Rough figures, taken from calculations and perturbed at random.

For an Ag–H defect pair (Ag_Si–H_i) in Si (silicon), the approximate DFT-HSE06 E_bind (neutral pair from neutral constituents, energy cost of separating the pair) is 2.0 eV.
Note on Sn on Ga's site next to Zn on Ga's site in zinc-blende GaAs (F-43m): E_bind (neutral pair from neutral constituents, energy cost of separating the pair) with approximate DFT-HSE06 is about 0.90 eV.
The approximate DFT-HSE06 functional places the E_bind (neutral pair from neutral constituents, energy cost of separating the pair) for Sc on Ga's site next to a vacancy of Ga in wurtzite GaN (P63mc) (remark: Sc_Ga–v_Ga can rearrange into a lower defect) at 0.0 eV.
According to approximate DFT-HSE06, the E_bind (neutral pair from neutral constituents, energy cost of separating the pair) for an Al–In defect pair (Al_Ga–In_Ga) in β-gallium(III) oxide equals 0.07 eV.
Going by approximate DFT-HSE06, the E_bind (neutral pair from neutral constituents, energy cost of separating the pair) for a Mg–H defect pair (Mg_Al–H_i) in rhombohedral perovskite LAO should be 5.26 eV.
